* Y4CoCu3Ni2Pt6 (space group P-6): ML-r2SCAN meta-GGA predicted band-gap energy 0.00 eV
* Fr2CaBi2Nb4O15 (space group Cmc21): ML-r2SCAN meta-GGA directionally averaged lattice thermal conductivity κ_l at 300 K for a monoisotopic composition (Peierls–Boltzmann equation, r2SCAN) 1.35 W/(m·K)